Q: What does ML-DFT-HSE06 give for Li6Sc3Mn2Ga3O14 in R3m, #160?
A: The formation energy is -2.48 eV/atom.